Machine-learning estimates, not calculations

Within ML-HSE06, a defect pair of a substitutional silicon impurity at the hafnium site and an interstitial beryllium atom (Si_Hf–Be_i) in monoclinic HfO2 (space group P21/c, No. 14) is found to have a pairing energy for Fermi energy at the conduction band edge (> 0 is attractive) of 1.04 eV. Within ML-predicted HSE06, Cr on C's site next to interstitial Co in 3C-SiC (space group F-43m) is found to have a pairing energy for Cr_C^•• + Co_i^• -> (Cr_C–Co_i)^••• (> 0 is attractive) of -0.59 eV. A defect pair of a substitutional hafnium impurity at the aluminum site and a substitutional lithium impurity at the aluminum site (Hf_Al–Li_Al) in sapphire (Al2O3) was studied in ML-predicted HSE06, where its pairing energy for neutral pair from neutral constituents (> 0 is attractive) equals 6.54 eV. Within ML-estimated HSE06, a defect pair of a substitutional iron impurity at the zirconium site and a substitutional tellurium impurity at the oxygen site (Fe_Zr–Te_O) in HfZrO4 (space group Pc, No. 7) (chemically ordered alloy) is found to have a pairing energy for Fermi level at the host's own trapped hole's level (> 0 is attractive) of 1.1 eV. A defect pair of gallium on a lattice site and an interstitial vanadium atom in Si was studied in surrogate HSE06, where its pairing energy for Fermi energy at the valence band edge (> 0 is attractive) equals 1.1 eV.